Surrogate-model predictions

## Be(0001)/Mo2N(100) stack
ML-estimated r2SCAN+rVV10 results
remark: this method has passed no lab check, and failed one on pairs that react
work of separation: 3.29 J/m²

## Fm-3m LaH2(110) on Pnma PrScO3(100)
ML-estimated r2SCAN+rVV10 results
remark: this method failed a lab check: work of separation
work of separation: 1.32 J/m²

## P4/mmm TaRu(111) on Pm-3m TbHg(110)
ML-estimated r2SCAN+rVV10 results
work of separation: 3.31 J/m²

## R-3m Y2C(0001) on R-3c LaAlO3(10-11)
ML-estimated r2SCAN+rVV10 results
remark: this method failed a lab check: work of separation
work of separation: 1.49 J/m²

## cubic SmRh(111)/orthorhombic ScAlN2(010) [wurtzite (10-10)]
ML-estimated r2SCAN+rVV10 results
remark: this method failed a lab check: work of separation
work of separation: 2.46 J/m²

## monoclinic Al2O3(100)/tetragonal MnF2(100)
ML-estimated r2SCAN+rVV10 results
work of separation: 0.58 J/m²

## Cu(111)/ZnTiO3(10−14) stack
ML-estimated r2SCAN+rVV10 results
remark: this method failed a lab check: a work of adhesion's change between two substrates
work of separation: 1.06 J/m²

## cubic Al(110)/tetragonal YB4(100)
ML-estimated r2SCAN+rVV10 results
work of separation: 2.47 J/m²

## cubic PtAl(100)/tetragonal TaO2(100)
ML-estimated r2SCAN+rVV10 results
work of separation: 1.56 J/m²

## tetragonal PrOBr(001)/cubic InSb(100)
ML-estimated r2SCAN+rVV10 results
work of separation: 0.21 J/m²

## cubic LaMg2(100)/tetragonal MoSi2(001)
ML-estimated r2SCAN+rVV10 results
work of separation: 2.85 J/m²

## cubic Cs(110)/cubic Ag(100)
ML-estimated r2SCAN+rVV10 results
work of separation: 0.76 J/m²

## cubic ErMg(110)/hexagonal ThNi2(10-11)
ML-estimated r2SCAN+rVV10 results
work of separation: 2.61 J/m²

## hexagonal VB2(10-12)/hexagonal LaGa2(10-12)
ML-estimated r2SCAN+rVV10 results
work of separation: 2.73 J/m²

## P6/mmm YGa2(10-11) on Pm-3m ZrRh3(100)
ML-estimated r2SCAN+rVV10 results
work of separation: 3.98 J/m²

## hexagonal Pt2B(10-10)/trigonal BaZnO2(0001)
ML-estimated r2SCAN+rVV10 results
remark: this method failed a lab check: work of separation
work of separation: 1.85 J/m²

## hexagonal MoSe2(0001)/monoclinic Ga4GeO8(20-1)
ML-estimated r2SCAN+rVV10 results
work of separation: 0.3 J/m²

## hexagonal YCu5(11-21)/hexagonal Ni3N(10-11)
ML-estimated r2SCAN+rVV10 results
work of separation: 3.83 J/m²

## F-43m TiNiSn(110) on Pm-3m K3AuO(110)
ML-estimated r2SCAN+rVV10 results
work of separation: 1.48 J/m²

## I41/amd Mo2N(101) on Fm-3m TiC(100)
ML-estimated r2SCAN+rVV10 results
work of separation: 3.99 J/m²

## cubic BaZrO3(100)/rhombohedral RbErS2(0001)
ML-estimated r2SCAN+rVV10 results
work of separation: 0.38 J/m²

## cubic YZn(100)/cubic Ca2Nb2O7(110)
ML-estimated r2SCAN+rVV10 results
remark: this method failed a lab check: work of separation
work of separation: 1.63 J/m²

## Hf(0001)/Al-terminated Ti3AlC2(0001) stack
ML-estimated r2SCAN+rVV10 results
remark: this method has passed no lab check, and failed one on pairs that react
work of separation: 3.63 J/m²

## hexagonal Ta2AlC(0001)/orthorhombic GeS(100)
ML-estimated r2SCAN+rVV10 results
remark: this method failed a lab check: work of separation
work of separation: 2.83 J/m²